orthorhombic Hf6IrS4 (space group Cmcm) by ML-r2SCAN => cohesive energy of the solid 6.6 eV per atom
monoclinic Ga4PbS7 (space group Pc) by ML-r2SCAN => hole effective mass including the polaron correction 4 m_0
TiNb14Mo (space group Cmmm) by ML-r2SCAN => magnitude of the spin polarization at the Fermi level 2 %
hexagonal Na2S2 (space group P-62m) by ML-r2SCAN shifted to the HSE06 gap => n(589 nm) 2.0